Estimates, from a fitted model

Columns: ML-estimated dielectric constant; ML-estimated thermal conductivity κ [W/m·K]; ML-estimated average volume per atom [Å³]; ML-estimated shear modulus [GPa]; ML-estimated highest phonon frequency [cm^-1]
MgTa$_2$GeS$_8$ | 16 1.58 21.4 25.1 469
Sr2CoSe2O7 | 10 1.50 14.81 29.5 819
Sr₄ErB₃O₁₀ | 10 1.56 13.47 41.0 1335
PbSn$_{0.4}$Ti$_{0.6}$O$_3$ | 702 2.07 13.14 50.0 728
Mg6ZnCO9 | 9 3.22 9.79 75 1181
Zn$_{0.98}$Cd$_{0.02}$O | 8 22.9 12.12 43.5 557
Ba7Mn2Nb6O24 | 46 1.71 13.95 71 802
Na2CeTaS3O9 | 10 1.81 14.02 31.1 1033
La$_2$Mg$_{0.6}$SnSr$_{0.4}$O$_6$ | 21 2.68 13.41 73 686
Ge3Sm2O9 | 11 3.16 13.33 51 883
LaCa$_3$Sb$_3$O$_{12}$ | 15 2.23 13.05 72 772
DyGaS3 | 13 1.52 21.9 29.7 391
MgCuPdO$_4$ | 11 5.2 10.66 56 659
Li2HgV4O12 | 11 1.58 13.01 25.0 1004
Tl$_2$CoC$_2$S$_6$ | 12 1.01 22.3 10.3 1113
Rb$_2$EuGaSi$_{3.68}$Ge$_{0.32}$O$_{12}$ [C2/c, monoclinic] | 7.0 3.08 15.14 33.8 1102
Pb$_{0.7}$Cd$_{0.3}$F$_2$ | 23 0.88 15.64 23.6 383
LiNd$_3$Br$_2$O$_7$ | 14 1.32 15.54 39.0 693
KLi$_3$IrO$_4$ [I4$_1$/a, tetragonal] | 10 2.48 11.90 29.1 776
Cu$_2$CoGe$_2$O$_7$ | 10 4.48 10.90 49.1 811
La$_2$Zr$_{1.77}$Ce$_{0.23}$O$_7$ | 28 2.41 14.18 77 724
Co$_2$Si$_2$O$_7$ | 7.3 7.4 10.39 73 1046
RbEuAs4O12 [P21/c] | 8 3.04 14.65 28.3 994
Ca$_4$ErAs$_3$O$_{10}$ | 10 1.81 14.88 33.0 827